Approximate values from a learned model for materials that may not exist:

We ran ML-r2SCAN on Cu2AlMnZr6Mg4 in P1 and found that its elastic constant (C44) is 48.3 GPa.
When In3Zn3La2 in Pmmm is calculated with ML-r2SCAN, the interband ε2 (1 eV) is 44.8.